Estimated by a model fitted to DFT

monoclinic HfO2 (P21/c), Cu on Hf's site next to Nb on Hf's site by surrogate HSE06 (remark: shallow levels aren't counted) → (−2/−3) charge transition level above the VBM 4.52 eV
cubic diamond (carbon), Mg_C–N_i by estimated HSE06 (remark: shallow levels aren't counted) → (+2/+1) charge transition level above the VBM 0.49 eV
wurtzite beryllia, C_Be–Re_Be by surrogate HSE06 (remark: shallow levels aren't counted) → (+1/0) charge transition level above the VBM 5.92 eV
4H-SiC (P63mc), Be on Si's site next to Pd on Si's site by surrogate HSE06 (remark: shallow levels aren't counted) → (−2/−3) charge transition level above the VBM 2.04 eV
HfZrO4 (Pc), Cu on Zr's site next to a vacancy of O, an ordered alloy by ML-predicted HSE06 (remark: shallow levels aren't counted) → (−3/−4) charge transition level above the VBM 5.52 eV
h-boron nitride (P6_3/mmc), Sc_B–B_i by ML-HSE06 (remark: shallow levels aren't counted) → (+1/0) charge transition level above the VBM 3.16 eV
α-quartz SiO2 (P3221), Ag on Si's site next to P on O's site by ML-estimated HSE06 (remark: shallow levels aren't counted) → (+3/+2) charge transition level above the VBM 1.43 eV
beta-Si3N4 (P63/m), Ag on Si's site next to B on Si's site by surrogate HSE06 (remark: shallow levels aren't counted) → (−3/−4) charge transition level above the VBM 3.79 eV
gallium(III) nitride, Mo_Ga–Cu_i by ML-estimated HSE06 (remark: shallow levels aren't counted) → (+1/0) charge transition level above the VBM 2.83 eV
rutile stannic oxide (P4_2/mnm), Zr_Sn–V_Sn by ML-HSE06 (remark: shallow levels aren't counted) → (−3/−4) charge transition level above the VBM 2.6 eV
IGZO (P2/m), Ca_Ga–Cd_In, long-range-ordered alloy by ML-estimated HSE06 (remark: shallow levels aren't counted) → (+1/0) charge transition level above the VBM 0.24 eV
θ-Al2O3 (C2/m), Mg on Al's site next to Mg on Al's site by surrogate HSE06 (remark: shallow levels aren't counted) → (−1/−2) charge transition level above the VBM 1.34 eV
zinc-blende GaAs (F-43m), Ba on Ga's site next to Ga on As's site by ML-predicted HSE06 (remark: shallow levels aren't counted) → (−1/−2) charge transition level above the VBM 1.13 eV
magnesia, chromium interstitial adjacent to a vanadium interstitial by ML-estimated HSE06 (remark: shallow levels aren't counted) → (+3/+2) charge transition level above the VBM 3.43 eV
alpha-quartz germania, silicon replacing germanium adjacent to a vanadium interstitial by ML-estimated HSE06 (remark: shallow levels aren't counted) → (+2/+1) charge transition level above the VBM 3.12 eV
diamond-cubic Ge (Fd-3m), vacancy of Ge next to interstitial C by ML-HSE06 (remark: shallow levels aren't counted) → (+1/0) charge transition level above the VBM 0.07 eV
2H-molybdenum disulphide (P6_3/mmc), As_Mo–Si_Mo by ML-predicted HSE06 (remark: shallow levels aren't counted) → (−2/−3) charge transition level above the VBM 1.29 eV
2H-tungsten diselenide (P6_3/mmc), Hf_W–Zr_W by ML-HSE06 (remark: shallow levels aren't counted) → (−2/−3) charge transition level above the VBM 1.15 eV
zinc(II) oxide, chlorine replacing oxygen adjacent to a vanadium interstitial by surrogate HSE06 (remark: shallow levels aren't counted) → (+3/+2) charge transition level above the VBM 1.42 eV
cubic scandia (Ia-3), Ca_Sc–V_Sc by surrogate HSE06 (remark: shallow levels aren't counted) → (−2/−4) charge transition level above the VBM 2.15 eV
anatase titania (I4_1/amd), Cr_i–Ni_i by estimated HSE06 (remark: shallow levels aren't counted) → (+5/+4) charge transition level above the VBM 1.86 eV
aluminum nitride, Ga_Al–Ni_i by ML-HSE06 (remark: shallow levels aren't counted) → (0/−1) charge transition level above the VBM 5.45 eV
zinc(II) selenide, P_Se–P_Zn by ML-HSE06 (remark: shallow levels aren't counted) → (0/−2) charge transition level above the VBM 2.31 eV
bixbyite indium(III) oxide (Ia-3), Hf_In–V_In by ML-predicted HSE06 (remark: shallow levels aren't counted) → (+2/+1) charge transition level above the VBM 0.49 eV